# Values estimated by a neural network for possibly hypothetical materials (not simulated directly)

orthorhombic InLa3S6 (space group Cmc21) | ML-r²SCAN+rVV10 | electron effective mass m*: 1.27 m_0
monoclinic CaBr4O10 (space group P21/m) | ML-r²SCAN+rVV10 | electron effective mass m*: 2.19 m_0
tetragonal AlLiSiS4 (space group P-42c) | ML-r²SCAN+rVV10 | electron effective mass m*: 0.60 m_0
triclinic Sn4LaCsS10 (space group P-1) | ML-r²SCAN+rVV10 | electron effective mass m*: 0.56 m_0
trigonal S2O (space group P3m1) | ML-r²SCAN+rVV10 | electron effective mass m*: 1.01 m_0
cubic Th2Ac2O7 (space group Fd-3m) | ML-r²SCAN+rVV10 | electron effective mass m*: 0.52 m_0
Nb12Ag6Te22Se11 (space group R-3m) | ML-r²SCAN | electron effective mass m*: 1.33 m_0
monoclinic GaAlTe3 (space group Cc) | ML-r²SCAN+rVV10 | electron effective mass m*: 0.37 m_0
monoclinic Pm31CaN31S (space group C2) | ML-r²SCAN | electron effective mass m*: 0.28 m_0
monoclinic NiRb3O3 (space group C2/m) | ML-r²SCAN+U | electron effective mass m*: 25.7 m_0
RbFr2Rh3F12 (space group R-3m) | ML-r²SCAN | electron effective mass m*: 5.0 m_0
rhombohedral SnRb6Cl8 (space group R-3) | ML-r²SCAN+rVV10 | electron effective mass m*: 3.1 m_0
monoclinic SbNTe (space group P21/c) | ML-r²SCAN+rVV10 | electron effective mass m*: 0.44 m_0
triclinic VHfFe2O6 (space group P1) | ML-r²SCAN+U | electron effective mass m*: 10.0 m_0
rhombohedral PbCs2Ge2Se4 (space group R-3) | ML-r²SCAN+rVV10 | electron effective mass m*: 0.55 m_0
trigonal BaB12H12 (barium dodecahydro-closo-dodecaborate) (space group P31c) | ML-r²SCAN | electron effective mass m*: 0.97 m_0